Machine-learning estimates, not calculations

surrogate HSE06 run on 4H-SiC (P63mc), vanadium (V, which isn't a vacancy) on Si's site next to Zn on C's site finished: association energy (Fermi energy at mid-gap, isolated defects minus complex) = 1.7 eV
ML-r2SCAN run on ordered zincblende SiGe, aluminum diffusing interstitially, net charge 0 finished: migration barrier = 1.44 eV
ML-HSE06 run on c-indium(III) oxide, yttrium atom occupying an indium lattice site adjacent to a gallium atom occupying an indium lattice site finished: association energy (neutral pair from neutral constituents, isolated defects minus complex) = 0.04 eV
surrogate HSE06 run on α-aluminum oxide (R-3c, rhombohedral), tin atom occupying an aluminum lattice site adjacent to a carbon atom occupying an oxygen lattice site (remark: shallow levels aren't counted) finished: trap level Et − Ev (+7/+5) = 0.21 eV
estimated HSE06 run on h-boron nitride (P63/mmc, hexagonal), titanium atom occupying a boron lattice site adjacent to a boron-on-nitrogen antisite defect finished: association energy (neutral pair from neutral constituents, isolated defects minus complex) = 1.75 eV
ML-estimated HSE06 run on ZnS (F-43m), Pd migration by the interstitial mechanism, zinc-blende, charge +2 finished: migration barrier = 0.8 eV
ML-HSE06 run on IGZO (InGaZnO4) (P2/m, monoclinic), interstitial manganese atom adjacent to a beryllium atom occupying a zinc lattice site, an ordered alloy finished: association energy (Fermi energy at mid-gap, isolated defects minus complex) = 0.63 eV
ML-r2SCAN run on CdTe (F-43m), N migration by the interstitial mechanism, zinc-blende, charge -1 finished: migration barrier = 0.93 eV
estimated HSE06 run on monoclinic hafnia, interstitial nickel atom adjacent to a silicon atom occupying a hafnium lattice site finished: association energy (Si_Hf⁰ + Ni_i⁺³ -> (Si_Hf–Ni_i)⁺³, isolated defects minus complex) = 1.49 eV
ML-estimated HSE06 run on wurtzite gallium nitride (P63mc, hexagonal), lanthanum atom occupying a gallium lattice site adjacent to an aluminum atom occupying a gallium lattice site (remark: shallow levels aren't counted) finished: trap level Et − Ev (+1/0) = 0.22 eV
ML-r2SCAN run on ZrO2 (P42/nmc), C migration by the interstitial mechanism, tetragonal, charge +4 finished: migration barrier = 1.39 eV
estimated HSE06 run on wurtzite AlN (P63mc), Al on N's site next to interstitial N (remark: shallow levels aren't counted) finished: trap level Et − Ev (+1/0) = 3.97 eV
ML-HSE06 run on 2H-tungsten disulfide, strontium atom occupying a tungsten lattice site adjacent to a carbon atom occupying a sulfur lattice site (remark: shallow levels aren't counted) finished: trap level Et − Ev (+1/0) = 0.13 eV
ML-HSE06 run on alpha-SnO (P4/nmm), Mg on Sn's site next to Zn on Sn's site finished: association energy (Fermi energy at mid-gap, isolated defects minus complex) = 0.22 eV
ML-estimated HSE06 run on beta-silicon nitride (P63/m, hexagonal), indium atom occupying a silicon lattice site adjacent to a hafnium atom occupying a silicon lattice site (remark: shallow levels aren't counted) finished: trap level Et − Ev (0/-1) = 0.6 eV
surrogate HSE06 run on rutile tin dioxide, germanium diffusing interstitially, doubly positive finished: migration barrier = 0.72 eV
estimated HSE06 run on HZO (HfZrO4) (Pc, monoclinic), zirconium-on-hafnium antisite defect adjacent to an indium atom occupying a zirconium lattice site, an ordered alloy finished: association energy (In_Zr⁰ + Zr_Hf⁰ -> (In_Zr–Zr_Hf)⁰, isolated defects minus complex) = 0.04 eV
ML-HSE06 run on carbon (C) (Fd-3m, cubic), substitutional tellurium adjacent to substitutional cadmium finished: association energy (neutral pair from neutral constituents, isolated defects minus complex) = 6.19 eV
ML-predicted HSE06 run on ZrSiO4 (I41/amd), vacancy of Si next to interstitial Cl finished: association energy (v_Si⁻¹ + Cl_i⁺¹ -> (v_Si–Cl_i)⁰, isolated defects minus complex) = 3.6 eV
surrogate HSE06 run on zinc-blende GaAs (F-43m), Cu on Ga's site next to Li on Ga's site finished: association energy (Fermi energy at the valence band edge, isolated defects minus complex) = 0.44 eV
estimated HSE06 run on zincblende indium phosphide (F-43m, cubic), sodium atom occupying an indium lattice site adjacent to a nitrogen atom occupying a phosphorus lattice site (remark: shallow levels aren't counted) finished: trap level Et − Ev (0/-1) = 0.23 eV
ML-HSE06 run on hafnium silicate (HfSiO4) (I41/amd, tetragonal), titanium atom occupying a hafnium lattice site adjacent to a copper atom occupying a silicon lattice site (remark: shallow levels aren't counted) finished: trap level Et − Ev (-3/-4) = 5.12 eV
ML-estimated HSE06 run on 2H-molybdenum disulphide, copper atom occupying a molybdenum lattice site adjacent to a carbon atom occupying a sulfur lattice site finished: association energy (C_S⁰ + Cu_Mo⁻¹ -> (C_S–Cu_Mo)⁻¹, isolated defects minus complex) = 0.95 eV
ML-predicted r2SCAN run on orthorhombic nickel monosilicide, diffusion of the Cu_Si-v_Si complex finished: migration barrier = 1.67 eV